Neither calculated nor measured, every value below is a machine-learned model's estimate of what the named method would find. Some random noise has been added.

Within ML-predicted DFT (r2SCAN), the segregation energy for one palladium atom in an interstitial position at the interface of SiGe (100) with an overlayer of Yb (remark: an idealized interface) comes to -2.4 eV.
At the ML-predicted DFT (r2SCAN) level, the segregation energy for a substitutional sulfur atom at an interface site in the Tm<sub>0.7</sub>Al<sub>0.3</sub>O<sub>0.91</sub>N<sub>0.39</sub>/SiGe<sub>3</sub> (001) stack (remark: an idealized interface; a learned potential made the glass) is -2.8 eV.
Modelling Lu<sub>2</sub>O<sub>3</sub> on Ge (100) with indium on the Ge sublattice at the interface (remark: an idealized interface; a learned potential made the glass) with ML-predicted DFT (r2SCAN), one finds that the bulk-to-interface transfer energy (dopant energy at the best interface site minus that in the semiconductor) is -0.59 eV.
Note on the fluorine interstitial located at the Ge (100)/LaSi<sub>2</sub> boundary (remark: an idealized interface): segregation energy (minimum dopant energy over interface sites minus its energy within the semiconductor) with ML-predicted DFT (r2SCAN) is -2.7 eV.
As for interstitial tungsten at the interface of Ge (100) with an overlayer of MgGa<sub>2</sub> (remark: an idealized interface), the minimum segregation energy (interface minus semiconductor interior, at the most favourable site) with ML-predicted DFT (r2SCAN) comes out at -2.96 eV.
For the Ru/Ge (111) interface with interstitial hafnium (remark: an idealized interface), ML-predicted DFT (r2SCAN) gives the interface segregation energy as -2.7 eV.
Next is the boron-on-Si substitution located at the Si (100)/Ta<sub>2</sub>AlC (MAX phase) boundary (remark: an idealized interface), where ML-predicted DFT (r2SCAN) puts the bulk-to-interface transfer energy (dopant energy at the best interface site minus that in the semiconductor) at -0.88 eV.
